Estimates for ideal, clean interfaces

At the surrogate r2SCAN+rVV10 level, P-3m1 CaZn2As2(0001) on Cmcm BaZnOS(011) shows a W_sep of 0.84 J/m2. According to surrogate r2SCAN+rVV10, the hexagonal WSe2 (0001)/HfO2 (010) (Pbca) interface has a W_sep of 0.34 J/m2. According to surrogate r2SCAN+rVV10, the orthorhombic Pd3S (111)/tetragonal TiH2 (101) interface has a W_sep of 2.56 J/m2. At the surrogate r2SCAN+rVV10 level, the cubic KHgF3 (110)/CsCl-type TlCl (110) interface shows a W_sep of 0.59 J/m2. According to surrogate r2SCAN+rVV10, the orthorhombic Cu2GeTe3 (010)/cubic ZnAl2O4 (100) interface (remark: this method failed a lab check: work of separation) has a W_sep of 1.09 J/m2. At the surrogate r2SCAN+rVV10 level, the tetragonal TiAl3 (001)/B2 TiRe (100) interface shows a W_sep of 5.1 J/m2. According to surrogate r2SCAN+rVV10, the hexagonal AuSn (0001)/WC-type ZrTe (10-11) interface has a W_sep of 2.08 J/m2. According to surrogate r2SCAN+rVV10, P63/m Si3N4(0001) on P-3m1 AgScSe2(10-10) has a W_sep of 1.75 J/m2. At the surrogate r2SCAN+rVV10 level, P63/mmc Pm(0001) on P-3m1 ZrTe2(0001) shows a W_sep of 1.73 J/m2. At the surrogate r2SCAN+rVV10 level, the interface between Ir (111) and LiYF4 (101) (remark: this method failed a lab check: a work of adhesion's change between two substrates) shows a W_sep of 0.56 J/m2. According to surrogate r2SCAN+rVV10, the antifluorite Ir2P (111)/chalcopyrite AgInTe2 (001) interface (remark: this method failed a lab check: work of separation) has a W_sep of 1.88 J/m2. At the surrogate r2SCAN+rVV10 level, Fm-3m Cu(100) on Cmcm Zr3AlN(010) shows a W_sep of 3.62 J/m2. According to surrogate r2SCAN+rVV10, the trigonal Te (10-10)/palmierite-type Ba3V2O8 (01-15) interface has a W_sep of 0.32 J/m2. At the surrogate r2SCAN+rVV10 level, the defect chalcopyrite ZnIn2Te4 (100)/PbFCl-type BaHCl (001) interface shows a W_sep of 0.21 J/m2. At the surrogate r2SCAN+rVV10 level, the orthorhombic CuTe (001)/hexagonal Ti (10-10) interface shows a W_sep of 2.29 J/m2. According to surrogate r2SCAN+rVV10, the fcc Rh (100)/orthorhombic BaI2 (101) interface (remark: this method failed a lab check: work of separation) has a W_sep of 1.12 J/m2.